Formula  Space group  Method  Highest polar longitudinal frequency [cm-1]
SrCaYRuO6  P21  ML-r²SCAN  739